Estimated by a model fitted to DFT

| compound | theory | remark | work of separation [J/m²] |
|---|---|---|---|
| IrGe (011) [Pnma]/TiAl (001) [P4/mmm] interface | ML-estimated r2SCAN+rVV10 | - | 4.23 |
| Cu2CdGeSe4 (001) [I-42m]/ZnGa2Te4 (001) [I-4] interface | ML-estimated r2SCAN+rVV10 | - | 0.68 |
| Pd7Se2 (100) [P21/c]/Cr3Si (111) [Pm-3n] interface | ML-estimated r2SCAN+rVV10 | - | 4.06 |
| Fe (110) [Im-3m]/Rb2PtS2 (001) [Immm] interface | ML-estimated r2SCAN+rVV10 | this method failed a lab check: work of separation | 0.51 |
| Ni3Ge (111) [Pm-3m]/Ta2Si (112) [I4/mcm] interface | ML-estimated r2SCAN+rVV10 | - | 4.5 |
| I4/mcm CoSn2(100) on Pbcn W2C(010) | ML-estimated r2SCAN+rVV10 | - | 2.82 |
| InP (111)A [F-43m]/Li3P (0001) [P63/mmc] interface | ML-estimated r2SCAN+rVV10 | - | 1.35 |
| Bi (0001) [R-3m]/Cs2TeBr6 (111) [Fm-3m] interface | ML-estimated r2SCAN+rVV10 | this method failed a lab check: work of separation | 0.26 |